Surrogate-model predictions

Pb(111)/Nb2C(01−12) stack / ML-predicted r2SCAN+rVV10 (remark: this method has passed no lab check, and failed one on pairs that react) / work of separation W_sep 2.1 J/m²